These calculated values have been blurred a little, so none is exact

{"compound": "cubic BN", "space_group": "F-43m", "system": "interstitial vanadium diffusion, zinc-blende, q=+2, unpaired electrons: 3", "method": "approximate HSE06", "remark": "If the spin changes on the way, to 1 unpaired electrons, the barrier in r2SCAN could be as low as 1.42 eV; If the spin changes on the way, to 1 unpaired electrons, the barrier in HSE06 could be as low as 1.44 eV", "migration barrier (in all three dimensions) [eV]": 2.14}
{"compound": "GeO2", "space_group": "P3121", "system": "mobile interstitial Br, q = -1, α-quartz", "method": "approximate r2SCAN", "migration barrier (along [0 0 1]) [eV]": 1.15}
{"compound": "HfSiO4", "space_group": "I41/amd", "system": "+2 state of Ni on interstitial sites, zircon-type, unpaired electrons: 2", "method": "approximate r2SCAN", "diffusion barrier (along [0 0 1]) [eV]": 1.13}
{"compound": "ZnSe", "space_group": "F-43m", "system": "vacancy-mediated copper diffusion, zinc-blende, on Zn's site, paired with a vacancy of Zn, charge -2, unpaired electrons: 1", "method": "approximate r2SCAN", "migration barrier (in all three dimensions) [eV]": 1.06}